Estimates, from a fitted model

For each compound: ML-estimated average atomic volume [Å³]; ML-estimated room-temperature thermal conductivity [W/(m K)]; ML-estimated ΔH_f [eV/atom]; ML-estimated bulk modulus [GPa]
NdErSSeO: 21, 2.31, -2.96, 90
YbZnBi2: 28, 12.3, -0.52, 49
PrAlCuTe2Se: 26, 0.84, -1.05, 46
TaCdIn (Pnma, no. 62): 19.7, 17.5, 0.07, 110
K3Ho3Y2Br9Cl9: 32, 0.74, -2.34, 17
RbAgI3: 40, 0.316, -0.83, 14
Tb0.4Sn0.6BaF6: 14.9, 1.28, -3.58, 45
Te2Mo2F3: 19.1, 2.83, -1.57, 38
Nd2NbLiO6: 12.5, 1.97, -3.31, 110
LiAlGeS4: 22, 2.95, -1.05, 34
MgNiAu2O4: 11.6, 7.0, -1.16, 160
Mg0.4Zn0.6O: 11.9, 17.6, -2.32, 130
SZnIn: 22, 4.74, -0.55, 43
MgAlH7C2Cl2O2: 12.7, 1.95, -1.03, 19
Ba3Ga2BiO9: 14.4, 2.30, -2.38, 130
Ni1.7Co0.3C: 9.2, 12.4, 0.03, 230
PK11C3NClO: 29, 0.84, -0.67, 20
CeBr4O12: 15.6, 1.65, -0.52, 27
AgCs3P4Se8: 31, 0.56, -0.60, 16
CsK3SmCl7: 33, 0.69, -2.42, 16
Al0.95B0.05N (P6_3mc, no. 186): 10.2, 27.2, -1.60, 220
NdZrGe: 24, 7.2, -0.81, 76
GaSbSBr4: 31, 0.65, -0.80, 13
SnH5In3Br3N: 20, 0.87, -0.42, 19